# Predictions of a model fitted to DFT for materials that may not exist (not first-principles results)

We ran ML-DFT-r2SCAN on Y$_3$MnAs$_5$ (space group P6$_3$/mcm) and found that its Drude plasma energy ħΩ_p is 3.94 eV.
When Sc$_5$TiN$_4$ (space group C2/m) is calculated with ML-DFT-r2SCAN, the Drude plasma energy ħΩ_p is 2.57 eV.
We ran ML-r²SCAN+rVV10, from the Fermi surface on PbPt$_2$Bi$_2$ (space group C2/m) and found that its directionally averaged Drude plasma energy is 4.72 eV.
We ran ML-DFT-r2SCAN on CaIn2Si2 (space group P-3m1) and found that its Drude plasma energy ħΩ_p is 1.94 eV.
When Ca$_3$Mg$_7$Ga$_4$ (space group C2/m) is calculated with ML-DFT-r2SCAN, the Drude plasma energy ħΩ_p is 3.68 eV.
We ran ML-DFT-r2SCAN on LaMgZn17 (space group R3m) and found that its Drude plasma energy ħΩ_p is 4.20 eV.
When Li4CaZr2In4 (space group I-42m) is calculated with ML-r²SCAN+rVV10, from the Fermi surface, the directionally averaged Drude plasma energy is 1.59 eV.
We ran ML-DFT-r2SCAN on LaMgZn2Al (space group I-4m2) and found that its Drude plasma energy ħΩ_p is 4.75 eV.
We ran ML-DFT-r2SCAN on Ga$_8$Si (space group I4/mmm) and found that its Drude plasma energy ħΩ_p is 9.91 eV.
When HfSbF (space group P3) is calculated with ML-DFT-r2SCAN, the Drude plasma energy ħΩ_p is 1.77 eV.
We ran ML-DFT-r2SCAN on Sc$_2$Ir$_5$Ge (space group Pbam) and found that its Drude plasma energy ħΩ_p is 2.95 eV.
When CaLaIrSn (space group Pnma) is calculated with ML-DFT-r2SCAN, the Drude plasma energy ħΩ_p is 1.95 eV.